Output of a DFT surrogate for materials that may not exist (not first-principles results)

Formula  Space group  Case  Method  Remark  Result
hexagonal KLiSn₂Te₃  P6₃mc, no. 186  -  ML-r2SCAN  -  static dielectric constant 52
orthorhombic Ba₄Pd₃Ge  Pmm2, no. 25  -  ML-r2SCAN  -  plasma frequency 2.1 eV
triclinic C₉H₁₀N₄O  P1̄, no. 2  -  ML-r2SCAN+rVV10  -  estimated band gap 3.1 eV
orthorhombic Mo₃N₂  Fddd, no. 70  (013) slab  ML-r2SCAN+rVV10  -  work function 4.2 eV
Os11IrSi12  F-43m  -  ML-r2SCAN  -  bulk modulus 272 GPa
monoclinic Ba₂CoO₄  P2₁/c, no. 14  (010) slab  ML-r2SCAN  -  ionization potential 3.6 eV
SrHfO₃–LaScO₃ heterointerface, pseudomorphic on YInO₃(001)  -  -  an ML model of a dielectric-dependent hybrid with spin–orbit coupling  this method failed a lab check  electron barrier from the first layer into the second 0.4 eV
Bi in hcp Co at 500 K  -  -  ML-r2SCAN  -  free energy of segregation to grain boundaries -1.0 eV